Surrogate-model predictions

estimated HSE06 gives Na on Hf's site next to a vacancy of Hf in HfZrO4 [Pc] (an ordered alloy) a binding energy (Na_Hf′ + V_Hf′ -> (Na_Hf–V_Hf)′′, energy released on pairing) of 1.32 eV.
estimated HSE06 gives C on B's site next to interstitial Cu in BN [F-43m] (remark: shallow levels aren't counted) a (0/2−) defect level below the bottom of the conduction band of 0.26 eV.
surrogate HSE06 gives the Sr_Ga-Li_i associate in zinc blende GaAs a binding energy (neutral defects, energy released on pairing) of 1.74 eV.
ML-estimated HSE06 predicts that the As_In-B_In associate in zinc blende InP (remark: shallow levels aren't counted) has a (2+/1+) defect level above the top of the valence band of 0.58 eV.
surrogate r²SCAN gives interstitial W (W_i) diffusion in gallium oxide (Ga2O3) [C2/m] (β-phase, charge state +2) a migration barrier of 1.19 eV.
surrogate HSE06 predicts that the Ba_Ge-S_O associate in α-quartz GeO2 has a binding energy (Ba_Ge′′ + S_O× -> (Ba_Ge–S_O)′′, energy released on pairing) of 0.77 eV.
surrogate r²SCAN predicts that interstitial Br (Br_i) diffusion in zinc oxide (ZnO) [P63mc] (wurtzite, charge state +3) has a migration barrier of 0.94 eV.
ML-predicted HSE06 predicts that the Be_Ga-Ta_Ga associate in hexagonal GaN has a binding energy (Be_Ga′ + Ta_Ga•• -> (Be_Ga–Ta_Ga)•, energy released on pairing) of 1.09 eV.
ML-HSE06 predicts that the Ge_Hf-Te_O associate in zircon-type HfSiO4 has a binding energy (Fermi level at the conduction band minimum, energy released on pairing) of -0.02 eV.
ML-r²SCAN gives migration of the Bi_C–V_C pair in SiC [F-43m] (3C, charge state 0) a migration barrier of 5.76 eV.
ML-estimated HSE06 gives the I_O-Fe_i associate in m-ZrO2 a binding energy (neutral defects, energy released on pairing) of 0.52 eV.
ML-HSE06 gives the Zr_Y-K_i associate in C-type Y2O3 (remark: shallow levels aren't counted) a (2+/1+) defect level above the top of the valence band of 4.81 eV.